Estimated by a model fitted to DFT

ML-HSE gives a Zr–Re defect pair (ZrHf–ReHf) in HfO$_{2}$ [Pca2$_{1}$] (remark: shallow levels aren't counted) a trap level E$_{t}$ − E$_{v}$ (1+/2+) of 2.64 eV.
surrogate HSE predicts that diffusion of interstitial Cd in bixbyite Sc$_{2}$O$_{3}$ [Ia-3] (q = +2) has a migration barrier of 1.3 eV.
ML-estimated HSE gives a Cl–Cl defect pair (ClC–ClC) in 4H-SiC (remark: shallow levels aren't counted) a trap level E$_{t}$ − E$_{v}$ (2+/3+) of 1.49 eV.
surrogate HSE gives a Cl–vacancy defect pair (Cl$_{\mathrm{i}}$–V$_{\mathrm{O}}$) in cubic In$_{2}$O$_{3}$ a pair binding energy ((V$_{\mathrm{O}}$–Cl$_{\mathrm{i}}$)$^{1+}$ formed from V$_{\mathrm{O}}^{1+}$ + Cl$_{\mathrm{i}}^{1+}$ + e⁻, energy released on pairing) of 0.61 eV.
ML-estimated HSE predicts that a Na–C defect pair (Na$_{\mathrm{i}}$–C$_{\mathrm{i}}$) in α-Ge has a pair binding energy (Fermi energy at mid-gap, energy released on pairing) of 0.59 eV.
surrogate HSE predicts that a vacancy–Mo defect pair (VN–MoSi) in sinoite (Si$_{2}$N$_{2}$O) (remark: shallow levels aren't counted) has an acceptor ionization energy (1−/0) of 3.69 eV.
surrogate HSE gives a Fe–Y defect pair (Fe$_{\mathrm{i}}$–Y$_{\mathrm{Al}}$) in theta-Al$_{2}$O$_{3}$ (remark: shallow levels aren't counted) a trap level E$_{t}$ − E$_{v}$ (0/1+) of 4.27 eV.
surrogate HSE predicts that a N–Ga defect pair (N$_{\mathrm{i}}$–Ga$_{\mathrm{S}}$) in zinc-blende ZnS (remark: shallow levels aren't counted) has a trap level E$_{t}$ − E$_{v}$ (0/2+) of 1.03 eV.
ML-estimated HSE predicts that a vacancy of Ga next to interstitial Ni in beta-Ga2O3 [C2/m] (remark: shallow levels aren't counted) has a trap level E$_{t}$ − E$_{v}$ (2−/1−) of 4.06 eV.
surrogate HSE predicts that a Cr–W defect pair (Cr$_{\mathrm{i}}$–W$_{\mathrm{Mo}}$) in 2H-MoS$_{2}$ has a pair binding energy ((W$_{\mathrm{Mo}}$–Cr$_{\mathrm{i}}$)$^{0}$ formed from W$_{\mathrm{Mo}}^{0}$ + Cr$_{\mathrm{i}}^{0}$, energy released on pairing) of 0.06 eV.
ML-predicted HSE gives diffusion of interstitial Bi in zinc-blende GaP [F-43m] (q = +1) a migration barrier of 1.23 eV.
estimated HSE predicts that a S–Mn defect pair (SN–MnAl) in wurtzite AlN (remark: shallow levels aren't counted) has a trap level E$_{t}$ − E$_{v}$ (0/1+) of 1.79 eV.
ML-estimated HSE predicts that a S–C defect pair (SO–CO) in alpha-quartz GeO$_{2}$ [P3$_{1}$21] (remark: shallow levels aren't counted) has a trap level E$_{t}$ − E$_{v}$ (2+/3+) of 0.75 eV.
surrogate HSE gives C on O's site next to Na on La's site in hexagonal La2O3 [P-3m1] a pair binding energy (Fermi energy at the conduction band edge, energy released on pairing) of -0.83 eV.
ML-predicted HSE predicts that a Zr–Cd defect pair (ZrB–CdB) in h-BN [P6$_{3}$/mmc] (remark: shallow levels aren't counted) has a trap level E$_{t}$ − E$_{v}$ (1+/2+) of 0.09 eV.
ML-predicted HSE predicts that a Ti–Na defect pair (TiGa–NaIn) in InGaZnO$_{4}$ [P2/m] (an ordered alloy) has a pair binding energy (neutral pair from neutral constituents, energy released on pairing) of 2.89 eV.
ML-HSE predicts that a Cd–As defect pair (CdSi–AsO) in zircon-type ZrSiO$_{4}$ has a pair binding energy ((As$_{\mathrm{O}}$–Cd$_{\mathrm{Si}}$)$^{3+}$ formed from As$_{\mathrm{O}}^{3+}$ + Cd$_{\mathrm{Si}}^{0}$, energy released on pairing) of 4.77 eV.
surrogate HSE gives a Sn–Hf defect pair (SnZn–HfZn) in wurtzite ZnO [P6$_{3}$mc] (remark: shallow levels aren't counted) a trap level E$_{t}$ − E$_{v}$ (2+/3+) of 1.59 eV.
ML-estimated HSE gives a Be–Te defect pair (Be$_{\mathrm{i}}$–Te$_{\mathrm{Si}}$) in diamond cubic Si [Fd-3m] a pair binding energy ((Te$_{\mathrm{Si}}$–Be$_{\mathrm{i}}$)$^{2+}$ formed from Te$_{\mathrm{Si}}^{2+}$ + Be$_{\mathrm{i}}^{0}$, energy released on pairing) of 0.81 eV.
ML-HSE predicts that a Na–N defect pair (Na$_{\mathrm{i}}$–N$_{\mathrm{O}}$) in HfZrO$_{4}$ [Pc] (an ordered alloy) has a pair binding energy (neutral pair from neutral constituents, energy released on pairing) of 3.79 eV.
ML-predicted HSE gives Zr on Ga's site next to interstitial Li in zinc-blende GaAs [F-43m] a pair binding energy ((Zr$_{\mathrm{Ga}}$–Li$_{\mathrm{i}}$)$^{2+}$ formed from Zr$_{\mathrm{Ga}}^{1+}$ + Li$_{\mathrm{i}}^{1+}$, energy released on pairing) of -0.26 eV.
ML-estimated HSE gives a Be–Cu defect pair (Be$_{\mathrm{i}}$–Cu$_{\mathrm{Hf}}$) in HfSiO$_{4}$ [I4$_{1}$/amd] a pair binding energy ((Cu$_{\mathrm{Hf}}$–Be$_{\mathrm{i}}$)$^{1-}$ formed from Cu$_{\mathrm{Hf}}^{3-}$ + Be$_{\mathrm{i}}^{2+}$, energy released on pairing) of 3.9 eV.
ML-estimated HSE predicts that a Mg–K defect pair (MgSi–KSi) in α-quartz SiO$_{2}$ has a pair binding energy (neutral pair from neutral constituents, energy released on pairing) of 2.43 eV.
surrogate HSE predicts that a Te–Ge defect pair (TeN–GeGa) in wurtzite GaN has a pair binding energy ((Ge$_{\mathrm{Ga}}$–Te$_{\mathrm{N}}$)$^{2+}$ formed from Ge$_{\mathrm{Ga}}^{1+}$ + Te$_{\mathrm{N}}^{1+}$, energy released on pairing) of -0.57 eV.